We used a machine-learned model to estimate what the named method would give for every value below; these are not calculations or measurements. Some random noise has been added.

Property: segregation energy; system: a single Te atom replacing Si sitting between the HfGe2 (C49) film and the Si (110) surface (remark: an idealized interface); surrogate DFT (r2SCAN) value: -1.7 eV.
The predicted segregation energy (final minus initial energy as the dopant leaves the semiconductor interior for the best interface site) for an interstitial O atom sitting between the YRh2 film and the Si (001) surface (remark: an idealized interface), using surrogate DFT (r2SCAN), is about -0.68 eV.
Method: surrogate DFT (r2SCAN); property: segregation energy (best interface site versus semiconductor bulk, negative values favour pile-up); structure: Al substituting for Si where Ir2Si meets Si (110) (remark: an idealized interface); value: -1.07 eV.
The predicted relaxed work of separation (cost per unit area of detaching the film, with the impurity on the more favourable face) for Rh (001) bonded to HfO2 (-111) (baddeleyite structure) with Cl at a coverage of 0.67 ML in between (remark: not checked against measurements), using surrogate DFT (r2SCAN), is about 0.0 J m⁻².
Our surrogate hybrid DFT (HSE06) estimate of the stepwise interstitial binding energy for diamond cubic Si (Fd-3m) containing F at an interstitial site attached to a vacancy with four Bi on neighbouring lattice sites (remark: all defects neutral) is 0.2 eV.
Modelling Ag on Si's site next to interstitial N in diamond cubic Si (Fd-3m) with surrogate hybrid DFT (HSE06), one finds that the association energy for neutral pair from neutral constituents (isolated defects minus complex) is about 1.4 eV.
This section concerns Rh (001) on HfO2 (001) (tetragonal zirconia structure) with F impurities at 1.3e15 cm⁻² trapped beneath the film (remark: not checked against measurements), whose work of separation in surrogate DFT (r2SCAN) is 0.3 J m⁻².
Note that the surrogate hybrid DFT (HSE06) association energy (neutral pair from neutral constituents, positive if bound) for Se(C)-Cl(C) in 3C-SiC (F4̄3m, No. 216) is about -0.13 eV.
Here the cumulative binding energy for a vacancy with two C and one Te on neighbouring lattice sites in Si (remark: all defects neutral) is given by surrogate hybrid DFT (HSE06) as 3.81 eV.
For a calcium-on-molybdenum substitution neighboring a silicon-on-molybdenum substitution (Ca_Mo–Si_Mo) in 2H-MoS2 (P6_3/mmc), the complex binding energy (neutral pair from neutral constituents, positive = bound) at the surrogate hybrid DFT (HSE06) level of theory is 0.4 eV.
Based on surrogate hybrid DFT (HSE06), the association energy (positive = bound) for neutral defects for a defect pair of a hafnium substitutional on silicon and interstitial iron (Hf(Si)–Fe(i)) in β-silicon nitride (P6_3/m, no. 176) is estimated at 0.7 eV.
With exchange and correlation described by surrogate r2SCAN+rVV10, the work of separation (relaxed separated slabs minus the joined interface, per unit area, with the impurity on its preferred side) for Li (110) deposited over Si at 9.8 atoms per nm² on TaN-terminated Ta2N (-12-11) (ε-Fe2N structure) (remark: this method has passed no lab check, and failed one on pairs that react) is 2.12 J m⁻².
Method: surrogate DFT (r2SCAN); property: separation energy per unit area (after relaxation, impurity kept on the side that minimizes the energy); structure: the RuAl (110)-on-NbB (111) (CrB structure) interface carrying 11.3 atoms of S per square nanometre (remark: not checked against measurements); value: about 1.3 J m⁻².
The table lists the surrogate r2SCAN+rVV10 relaxed work of separation (cost per unit area of detaching the film, with the impurity on the more favourable face) for the Co (0001)/YOF (0001) (rhombohedral oxyfluoride structure) interface with 0.43 ML of N (remark: this method failed a lab check: a work of adhesion's change between two substrates) as 0.2 J m⁻².
